Machine-learning estimates for known or invented materials

With ML-r2SCAN, we obtain for BaTeP$_4$S$_{10}$ (F$\bar{4}$3m) (temperature: 300) a r2SCAN-BTE orientationally averaged lattice thermal conductivity at 300 K in the isotopically pure limit of 0.50 W/m·K. Calculations on K$_6$Al$_4$Zn$_3$Sn$_3$S$_{18}$ (P$\bar{1}$) with ML-r2SCAN+rVV10 yield a r2SCAN-BTE orientationally averaged lattice thermal conductivity at 300 K in the isotopically pure limit of 0.69 W/m·K. With ML-r2SCAN, we obtain for YAg$_2$ScO$_4$ (P$\bar{3}$m1) (temperature: 300 K) a κ$_{lat}$ without phonon-isotope scattering of 11.6 W/m·K. With ML-r2SCAN, we obtain for TmNiSb (F-43m) (at 300 K) a κ$_{lat}$ without phonon-isotope scattering of 11.5 W/m·K. With ML-r2SCAN, we obtain for Ca2Hg(SO3)3 (C2/m) (at 300 K) a κ$_{lat}$ without phonon-isotope scattering of 1.32 W/m·K. With ML-r2SCAN, we obtain for CdBiO$_2$F (P2$_1$/c) (temperature: 300 K) a κ$_{lat}$ without phonon-isotope scattering of 2.28 W/m·K. Calculations on BiBaO$_3$ (P2$_1$/c) (temperature: 300 K) with ML-r2SCAN yield a κ$_{lat}$ without phonon-isotope scattering of 1.17 W/m·K. Calculations on BaLaAgSe$_3$ (Pnma) with ML-r2SCAN+rVV10 yield a r2SCAN-BTE orientationally averaged lattice thermal conductivity at 300 K in the isotopically pure limit of 1.35 W/m·K. Calculations on InGaTeS$_4$ (Fm$\bar{3}$m) (temperature: 300 K) with ML-r2SCAN yield a κ$_{lat}$ without phonon-isotope scattering of 2.34 W/m·K. Calculations on TaCoBa2O6 (Fm-3m) (T = 300 K) with ML-r2SCAN yield a κ$_{lat}$ without phonon-isotope scattering of 11.1 W/m·K. Calculations on HgZnBeTe3 (C2221) with ML-r2SCAN+D4 yield a r2SCAN-BTE orientationally averaged lattice thermal conductivity at 300 K in the isotopically pure limit of 2.09 W/m·K. With ML-r2SCAN, we obtain for Cs4TeO5 (I4) a r2SCAN-BTE orientationally averaged lattice thermal conductivity at 300 K in the isotopically pure limit of 0.69 W/m·K.